Formula & Functional & Energy per unit area to separate the interface into unrelaxed slabs [J/m²] \\
\hline
TaN(110)–1L Bi$_{2}$Se$_{3}$ interface & ML-r2SCAN+rVV10 & 4.51 \\
Ti(0001)–1L ZrS$_{3}$ interface & ML-r2SCAN+rVV10 & 6.47 \\
RuO$_{2}$(110)–1L phosphorene interface & ML-r2SCAN+rVV10 & 2.14 \\
monolayer Bi2Te3 on NiAl(110) & ML-r2SCAN+rVV10 & 1.00 \\
monolayer MoSe2 on 1T-TaS2 & ML-r2SCAN+rVV10 & 0.34 \\
Rh(111)–1L ZrS$_{3}$ interface & ML-r2SCAN+rVV10 & 2.56 \\
Tl(0001)–1L PdS$_{2}$ interface & ML-r2SCAN+rVV10 & 0.52 \\
VN(100)–1L PtSe$_{2}$ interface & ML-r2SCAN+rVV10 & 0.81 \\